Properties predicted by machine learning for possibly hypothetical materials:

| Crystal | Symmetry | Case | Functional | Remark | Result |
|---|---|---|---|---|---|
| amorphous La49Te32Al19 oxide | - | - | ML-r2SCAN+rVV10 | a learned potential made the glass | E$_{form}$ -2.8 eV/atom |
| Ra$_2$BiAlO$_5$ | Cmc2$_1$, No. 36 | substitutional Eu on the Bi site | ML-r2SCAN+rVV10 with HSE06 band edges | further charges may be stable | charge-state transition level (−/0) referenced to the VBM 2.6 eV |